At the ML-r2SCAN with hybrid band edges level, a-Si0.7Hf0.3O2 on ML WS2 (remark: a learned potential made the glass; this method failed a lab check) shows a conduction band offset (Si0.7Hf0.3O2 relative to WS2) of 2.40 eV.
According to ML-r2SCAN with hybrid band edges, a-Ti0.6Sr0.4O1.6 on ML WS2 (remark: a learned potential made the glass; this method failed a lab check) has a conduction band offset (Ti0.6Sr0.4O1.6 relative to WS2) of 2.23 eV.
At the ML-r2SCAN with hybrid band edges level, amorphous Hf0.9Dy0.1O1.95 on Ga2AsP (remark: a learned potential made the glass; this method failed a lab check; 4f levels left out) shows a conduction band offset (Hf0.9Dy0.1O1.95 relative to Ga2AsP) of 1.68 eV.
According to ML-r2SCAN with hybrid band edges, a-NbBiO4 on 4H-SiC (remark: a learned potential made the glass; this method failed a lab check) has a conduction band offset (NbBiO4 relative to 4H-SiC) of -0.32 eV.
According to ML-r2SCAN with hybrid band edges, a-SnZrO4 on 4H-SiC (remark: a learned potential made the glass; this method failed a lab check) has a conduction band offset (SnZrO4 relative to 4H-SiC) of -0.83 eV.
According to ML-r2SCAN with hybrid band edges, amorphous Hf0.9Zr0.1O1.9 on 4H-SiC (remark: a learned potential made the glass; this method failed a lab check) has a conduction band offset (Hf0.9Zr0.1O1.9 relative to 4H-SiC) of 0.80 eV.
According to ML-r2SCAN with hybrid band edges, amorphous Ge0.6Sn0.4O2 on 4H-SiC (remark: a learned potential made the glass; this method failed a lab check) has a conduction band offset (Ge0.6Sn0.4O2 relative to 4H-SiC) of -1.16 eV.
At the ML-r2SCAN with hybrid band edges level, a-Zr0.9Hf0.1O1.71N0.19 on 4H-SiC (remark: a learned potential made the glass; this method failed a lab check) shows a conduction band offset (Zr0.9Hf0.1O1.71N0.19 relative to 4H-SiC) of 0.08 eV.
According to ML-r2SCAN with hybrid band edges, a-Ti0.8Al0.2O1.9 on ML MoS2 (remark: a learned potential made the glass; this method failed a lab check) has a conduction band offset (Ti0.8Al0.2O1.9 relative to MoS2) of 0.61 eV.
At the ML-r2SCAN with hybrid band edges level, a-Al0.7Nb0.3O1.8 on 4H-SiC (remark: a learned potential made the glass; this method failed a lab check) shows a conduction band offset (Al0.7Nb0.3O1.8 relative to 4H-SiC) of 0.26 eV.
At the ML-r2SCAN with hybrid band edges level, a-Tm0.6Sc0.4O1.5 on GaSb (remark: a learned potential made the glass; this method failed a lab check; 4f levels left out) shows a conduction band offset (Tm0.6Sc0.4O1.5 relative to GaSb) of 2.33 eV.
At the ML-r2SCAN with hybrid band edges level, a-Hf0.6La0.4O1.8 on InGaSb2 (remark: a learned potential made the glass; this method failed a lab check) shows a conduction band offset (Hf0.6La0.4O1.8 relative to InGaSb2) of 3.01 eV.
According to ML-r2SCAN with hybrid band edges, a-Al2Mg2O5 on InP (remark: a learned potential made the glass; this method failed a lab check) has a conduction band offset (Al2Mg2O5 relative to InP) of 2.51 eV.
According to ML-r2SCAN with hybrid band edges, a-Ge0.7Si0.3O2 on Ge (remark: a learned potential made the glass; this method failed a lab check) has a conduction band offset (Ge0.7Si0.3O2 relative to Ge) of 2.18 eV.
According to ML-r2SCAN with hybrid band edges, a-Y0.6Ti0.4O1.7 on Ge (remark: a learned potential made the glass; this method failed a lab check) has a conduction band offset (Y0.6Ti0.4O1.7 relative to Ge) of 2.06 eV.
At the ML-r2SCAN with hybrid band edges level, a-V2O5 on ML WSe2 (remark: a learned potential made the glass; this method failed a lab check) shows a conduction band offset (V2O5 relative to WSe2) of -0.61 eV.
At the ML-r2SCAN with hybrid band edges level, a-Ac0.5Mg0.5O1.5N0.17 on Si (remark: a learned potential made the glass; this method failed a lab check) shows a conduction band offset (Ac0.5Mg0.5O1.5N0.17 relative to Si) of 1.33 eV.
According to ML-r2SCAN with hybrid band edges, a-Ca0.6Al0.4O1.2 on Si (remark: a learned potential made the glass; this method failed a lab check) has a conduction band offset (Ca0.6Al0.4O1.2 relative to Si) of 1.60 eV.
At the ML-r2SCAN with hybrid band edges level, a-Mg0.5Hf0.5O0.91N0.39 on ML MoS2 (remark: a learned potential made the glass; this method failed a lab check) shows a conduction band offset (Mg0.5Hf0.5O0.91N0.39 relative to MoS2) of 2.50 eV.
According to ML-r2SCAN with hybrid band edges, a-NbTaO5 on 4H-SiC (remark: a learned potential made the glass; this method failed a lab check) has a conduction band offset (NbTaO5 relative to 4H-SiC) of -0.01 eV.
At the ML-r2SCAN with hybrid band edges level, a-Al0.8Ta0.2O1.7 on GaN (remark: a learned potential made the glass; this method failed a lab check) shows a conduction band offset (Al0.8Ta0.2O1.7 relative to GaN) of 2.39 eV.
According to ML-r2SCAN with hybrid band edges, a-Ti0.7Mg0.3O1.7 on ML WSe2 (remark: a learned potential made the glass; this method failed a lab check) has a conduction band offset (Ti0.7Mg0.3O1.7 relative to WSe2) of 0.37 eV.
At the ML-r2SCAN with hybrid band edges level, a-Ti0.7Mg0.3O1.03N0.44 on Si (remark: a learned potential made the glass; this method failed a lab check) shows a conduction band offset (Ti0.7Mg0.3O1.03N0.44 relative to Si) of 0.08 eV.
According to ML-r2SCAN with hybrid band edges, amorphous BGdO3 on 4H-SiC (remark: a learned potential made the glass; this method failed a lab check) has a conduction band offset (BGdO3 relative to 4H-SiC) of 1.45 eV.